About these data: all values are estimated by a machine-learned model of the named method and are neither calculated nor measured. Some random noise has been added.

Question: For a single vanadium interstitial at the plane of contact between MoN and Si(110) (remark: an idealized interface), what is the dopant segregation energy in estimated r2SCAN? Answer: about -1.5 eV.
Method: estimated r2SCAN; property: interfacial segregation energy (energy at the preferred interface site, taking the semiconductor interior as zero); structure: a single Zn interstitial at the interface of Si(100) with an overlayer of ZrCr2 (remark: an idealized interface); value: about -1.9 eV.
The estimated HSE06 value of the binding energy E_b for neutral defects (> 0 is attractive) for interstitial Co next to interstitial Ru in h-BN (P63/mmc) is about 2.23 eV.
Property: stepwise interstitial binding energy; system: the complex formed when an interstitial S atom joins the Sb3V cluster in Ge (remark: all defects neutral); estimated HSE06 value: 1.2 eV.
Within the estimated r2SCAN approximation, the segregation energy per dopant atom for Bi at a site normally held by Si at the boundary between SiGe(110) and a film of Zr2Si (relaxed from COD 2310931) (remark: an idealized interface) takes the value -1.5 eV.
We consider Be(0001) on B-terminated aluminium diboride-structured TaB2(0001) with 8.7e14 Cl atoms per square centimetre trapped beneath the film (remark: this method has passed no lab check, and failed one on pairs that react), for which the estimated r2SCAN+rVV10 relaxed interfacial work of separation is 0.3 J/m2.
Entry for Ru(0001)/C-terminated ζ-Fe2N-structured W2C(110) with 1/2 ML of C between film and substrate (remark: this method has passed no lab check, and failed one on pairs that react): estimated r2SCAN+rVV10 work of separation after relaxation = about 3.9 J/m2.
According to estimated r2SCAN, the minimum segregation energy (interface minus semiconductor interior, at the most favourable site) for a single Mo interstitial at the interface between TiCu2Al and SiGe(110) (remark: an idealized interface) equals -2.1 eV.
What does estimated r2SCAN give for the best-site segregation energy (interface minus semiconductor interior) of substitutional As on the Si site in the interfacial region of TaSn2/SiGe(100) (remark: an idealized interface)? about -1.2 eV.
The estimated HSE06 functional places the complex binding energy for neutral defects (positive if bound) for Cu on Si's site next to Mn on Si's site in diamond cubic Si (Fd-3m) at about 1.00 eV.
For the Al/Si(110) interface with interstitial Co (remark: an idealized interface), estimated r2SCAN gives the segregation energy as -2.5 eV.
